- orthorhombic LaLuWB6(120) surface in No. 55: ML-r2SCAN meta-GGA workfunction 3.4 eV
- monoclinic Co7Ge2(001) surface in No. 12: ML-r2SCAN meta-GGA H adsorption energy (r2SCAN) -0.4 eV
- orthorhombic MgSiO3 in No. 61, Nb_Si: ML-r²SCAN with HSE06 band edges (remark: further charges may be stable) acceptor ionization energy (0/-1) 5.8 eV
- bcc Pt, dilute Ga solute: ML-r2SCAN meta-GGA solution energy relative to the elemental solute -1.9 eV
- cubic Mg3RhO6 in No. 206, Va_O⁰, O-rich: ML-r2SCAN meta-GGA E_f 1.6 eV
- In10Mo3O24 in C2, neutral In vacancy, In-rich: ML-r2SCAN meta-GGA E_f 6.9 eV
- cubic ScPd3 (100)/orthorhombic LaBO3 (011), coincidence cell 2: ML-r²SCAN+rVV10 with HSE06 band edges (remark: this method failed a lab check) n-SBH 2.5 eV
- interface of NaSbO3 with Ca0.5Pb0.5Hf0.25Ge0.75O3, coherently strained to (001)-oriented K0.5Ag0.5Ta0.25Sb0.75O3: an ML model of a dielectric-dependent hybrid + spin-orbit coupling (remark: this method failed a lab check) valence band offset Ev(NaSbO3) − Ev(Ca0.5Pb0.5Hf0.25Ge0.75O3) -1.7 eV
- triclinic Mn2Au2O5 in No. 2: ML-r²SCAN+U incompressibility 105 GPa
- RaPb2BrF5 in P4/nmm: ML-r2SCAN meta-GGA high-frequency dielectric constant ε∞ (r2SCAN) 3.5
- Ba2OTe in P4/nmm: ML-HSE06 hybrid DFT predicted band-gap energy 2.6 eV
- trigonal WMo2Se2S4 in No. 156, Va_S: ML-DD-RSH-CAM (remark: further charges may be stable) acceptor ionization energy (0/-1) 0.9 eV